{"formula": "a-Ga–Al–Zn–B–O (19.4 at.% Ga, 12 at.% Al, 6.2 at.% Zn, 3.7 at.% B and 58.8 at.% O)", "xc": "ML-r²SCAN+rVV10", "remark": "a learned potential made the glass", "elastic modulus [GPa]": 111}
{"formula": "Mg4CuAu3", "sg": "#164", "xc": "ML-r2SCAN", "estimated bandgap [eV]": 0.00}
{"formula": "cubic NaCl (100)/hexagonal LiO (10-12) interface", "xc": "ML-r²SCAN+rVV10", "remark": "this method failed a lab check", "work of separation (WoS) [J m-2]": 0.51}
{"formula": "Mg3Pd2AgGa3", "sg": "P-62m", "xc": "ML-r2SCAN", "E_f [eV per atom]": -0.41}
{"formula": "crystalline Mo3Ti/amorphous Al2O3, with 7 O/nm² at the interface", "xc": "ML-r2SCAN", "remark": "a learned potential made the glass; this method failed a lab check", "effective work function [eV]": 4.66}
{"formula": "PaMnFeSi2IrO12", "sg": "#119", "xc": "ML-r²SCAN+U", "ωp [eV]": 0.80}
{"formula": "a-Si28.5Ge3.7Al1.3O66.4", "xc": "ML-r²SCAN with HSE06's shift", "remark": "a learned potential made the glass; this method failed a lab check", "estimated Tauc optical gap [eV]": 6.36}
{"formula": "NaCl (001) (rock salt type)/K (110) interface", "xc": "ML-r²SCAN+rVV10", "remark": "this method failed a lab check", "interfacial cleavage energy [J m-2]": 0.19}
{"formula": "SnAs2O7", "sg": "#205", "case": "sulfur on the oxygen site (S_{O})", "xc": "ML-HSE06", "remark": "further charges may be stable", "charge-state transition level (0/+) referenced to the VBM [eV]": 1.55}
{"formula": "InSiTe3", "sg": "#162", "case": "fluorine on the tellurium site (F_{Te})", "xc": "ML-r²SCAN+rVV10 with HSE06 band edges", "remark": "further charges may be stable", "charge-state transition level (0/+) referenced to the VBM [eV]": 0.98}
{"formula": "Mo", "case": "single phosphorus impurity atom", "xc": "ML-r2SCAN", "solution energy E_sol (elemental solute reference) [eV]": -0.04}
{"formula": "Ba2NiPd2PtCa2In2", "sg": "#6", "xc": "ML-r2SCAN", "E_f [eV per atom]": -0.61}
{"formula": "(010)-oriented NaMg6InSe8 surface", "sg": "#44", "xc": "ML-r²SCAN+rVV10", "surface energy σ [J m-2]": 0.52}
{"formula": "trigonal Ta2C (01-11)/β-BaB2O4 (11-20) contact", "xc": "ML-r²SCAN+rVV10 with HSE06 band edges", "remark": "this method failed a lab check", "ΦBn [eV]": 1.86}
{"formula": "BaCaInNbO6", "sg": "#216", "xc": "ML-r2SCAN", "electron effective mass m* [m0]": 2.65}
{"formula": "amorphous Zr60Mg33Zn7", "xc": "ML-r2SCAN", "remark": "a learned potential made the glass; the modulus is about 15% above a fully relaxed glass's", "elastic modulus [GPa]": 63}
{"formula": "(20-1)-oriented La2Co2Ga2C surface", "sg": "#12", "xc": "ML-r2SCAN", "workfunction [eV]": 3.17}
{"formula": "Ba3SnS4", "sg": "#160", "xc": "ML-r2SCAN", "remark": "without LO-TO splitting", "ω_max(Γ) [cm-1]": 257}
{"formula": "CdP2", "sg": "#96", "case": "interstitial oxygen atom (O_{i}), in the growth that favours it most", "xc": "ML-r²SCAN with HSE06 band edges", "remark": "further charges may be stable", "ΔHf (EF = E_VBM + Eg/2) [eV]": 1.40}
{"formula": "ZrTiMoPd", "sg": "#216", "xc": "ML-r2SCAN", "bulk resistivity at room temperature [uOhm cm]": 20.8}
{"formula": "tetragonal ZnGeP2 (110)/fluorite CaF2 (110) interface, lattice match 2", "xc": "ML-r²SCAN+rVV10", "remark": "this method failed a lab check", "work of separation (WoS) [J m-2]": 0.70}
{"formula": "lisiguangite (BiCuPtS3)", "case": "copper-on-platinum antisite defect (Cu_{Pt})", "xc": "ML-r²SCAN with HSE06 band edges", "remark": "further charges may be stable", "charge-state transition level (-/0) referenced to the VBM [eV]": 0.92}
{"formula": "Ca3GeTe4", "sg": "#166", "xc": "ML-r2SCAN", "r2SCAN electronic dielectric constant": 8.6}
{"formula": "ScZr2Cu2", "sg": "#139", "xc": "ML-r2SCAN", "ωp [eV]": 3.66}